All results below come from a machine-learned surrogate that estimates what the named method would give; none is a calculation or measurement. Some random noise has been added.

Q: What is the estimated HSE06 trapping energy (energy released when the neutral cluster binds one more neutral interstitial) for the SV cluster in Ge (Fd-3m) with interstitial Au attached? A: about 3.80 eV.
The entry for the Ir(111)/corundum-type In2O3(0001) stack with 1/3 ML of N between the layers (remark: this method failed a lab check: a work of adhesion's change between two substrates) records the estimated r2SCAN+rVV10 film-substrate work of separation (including relaxation, with the impurity remaining on the surface where it is more stable) as about 0.92 J/m2.
The estimated HSE06 result for the cumulative binding energy of a single GaAsV defect in silicon (remark: all defects neutral) is 3.16 eV.
Evaluating the relaxed work of separation for the interface between Pb(001) and WO2(111) (tugarinovite structure) containing S impurities at 7.3e14 cm⁻² (remark: this method has passed no lab check, and failed one on pairs that react) with estimated r2SCAN+rVV10 gives 1.2 J/m2.
Within the estimated r2SCAN approximation, the relaxed separation work (lower of the values for leaving the impurity on the film or on the substrate) for a film of In(101) on Al-ended AlB2(0001) (aluminium diboride structure) with 8.6e14 atoms/cm² of S at the interface (remark: not checked against measurements) takes the value 0.1 J/m².
Within estimated r2SCAN+rVV10, the film-substrate work of separation (including relaxation, with the impurity remaining on the surface where it is more stable) for the Pt(001)/TiSi2(001) (C54 structure) stack with Ti at a coverage of 1/2 ML between the layers (remark: this method has passed no lab check, and failed one on pairs that react) comes to 3.88 J/m2.
Turning to the Cl_i defect and substitutional Nb side by side in germanium, the estimated HSE06 complex binding energy (sum of the two neutral formation energies minus that of the neutral pair) amounts to 2.1 eV.
Within estimated HSE06, the neutral binding energy (referenced to the two isolated neutral defects, positive if pairing is favoured) for a defect pair in SiGe with one Ba atom in place of a host Si atom next to La at a site normally held by Ge comes to 2.3 eV.
Density functional theory with estimated HSE06 puts the defect binding energy (pair and separate parts all uncharged, positive means bound) for the nearest-neighbour configuration of Br substituting for S and Sc at an interstitial site in MoS2 (P63/mmc) at 0.2 eV.
Turning to an interface holding an amount of C equivalent to 0.62 ML between Cr(110) and Ta-ended TaN(0001) (tungsten carbide structure) (remark: not checked against measurements), the estimated r2SCAN separation energy per unit area (after relaxation, impurity kept on the side that minimizes the energy) amounts to 6.8 J/m2.
We consider a complex of the Li_i defect and Cl at a site normally held by O at nearest-neighbour separation in fluorite CeO2, for which the estimated HSE06 binding energy (separated minus paired, all defects neutral) is about 0.3 eV.
Within estimated HSE06, the interstitial detachment energy (cost of moving the added interstitial far from the cluster, all species neutral) for Ge containing the C_i defect attached to a vacancy decorated with four Zn on adjacent substitutional sites comes to 3.0 eV.
When F on a host lattice site paired with the Hf_Ge substitutional defect at nearest-neighbour distance in Ge (Fd-3m) is treated with estimated HSE06, the pairing energy (isolated neutral defects minus neutral pair, positive if bound) is about 2.91 eV.
What does estimated r2SCAN give for the best-site segregation energy (interface minus semiconductor interior) of Mg occupying one Si site at an interface site in the Nb/Si(001) stack (remark: an idealized interface)? -2.4 eV.
